TiRuPtAl [I-4m2, #119], (Ru_Pt + Pt_Ru) defect complex, charge: 0 by ML-r²SCAN -> total energy change on exchanging the positions of two nearby atoms 0.40 eV
Mg<sub>5</sub>Ga<sub>4</sub>Ge [P4/mmm, #123], (Mg_Ga + Ga_Mg) defect complex, charge: 0 by ML-r²SCAN -> total energy change on exchanging the positions of two nearby atoms 0.21 eV
La2NiSn2Pb [C2/m], Sn and Pb on each other's sites, charge: 0 by ML-r²SCAN -> total energy change on exchanging the positions of two nearby atoms 0.05 eV
ZrTi2Ga5 [P4/mbm], Ti and Ga on each other's sites, charge: 0 by ML-r2SCAN+rVV10 -> total energy change on exchanging the positions of two nearby atoms 1.84 eV
zirconium silicon selenide (ZrSiSe) [P4/nmm, #129], (Si_Se + Se_Si) defect complex, charge: 0 by ML-r²SCAN -> total energy change on exchanging the positions of two nearby atoms 3.29 eV
Pd<sub>2</sub>P [Pnma, #62], (Pd_P + P_Pd) defect complex, charge: 0 by ML-r²SCAN -> total energy change on exchanging the positions of two nearby atoms 2.14 eV
Gd12Ta3SbO28 [C2/m], Sb and O on each other's sites, charge: 0 by ML-r²SCAN -> total energy change on exchanging the positions of two nearby atoms 7.60 eV
Na2LiAlP2 [Ibam], P and Al on each other's sites, charge: 0 by ML-r2SCAN+rVV10 -> total energy change on exchanging the positions of two nearby atoms 3.32 eV
LaScO3 [Pnma], Sc and La on each other's sites, charge: 0 by ML-r²SCAN -> total energy change on exchanging the positions of two nearby atoms 3.34 eV
SrCoF<sub>5</sub> [P2<sub>1</sub>/c, #14], (Sr_Co + Co_Sr) defect complex, charge: 0 by ML-r2SCAN+U -> total energy change on exchanging the positions of two nearby atoms 2.59 eV
YCo<sub>2</sub>Ge [Pma2, #28], (Co_Ge + Ge_Co) defect complex, charge: 0 by ML-r²SCAN -> total energy change on exchanging the positions of two nearby atoms 1.12 eV
Mg2Ge [Pc], Ge and Mg on each other's sites, charge: 0 by ML-r²SCAN -> total energy change on exchanging the positions of two nearby atoms 2.83 eV